Machine-learning estimates, not calculations

θ-Al2O3, Hf-on-Al substitution immediately neighbouring the Ca-on-Al substitution | ML-predicted HSE06 | binding energy associated with Ca_Al(+1) + Hf_Al(+1) → Ca_Al–Hf_Al(+2) -0.1 eV